Estimates for ideal, clean interfaces

ML-r2SCAN+rVV10 run on D8m V₅Si₃(100) grown on fluorite-type PtIn₂(110) finished: separation work = 2.99 J m⁻²
ML-r2SCAN+rVV10 run on hexagonal LaCu₂(0001) grown on tetragonal Ir₃Si(001) finished: separation work = 3.87 J m⁻²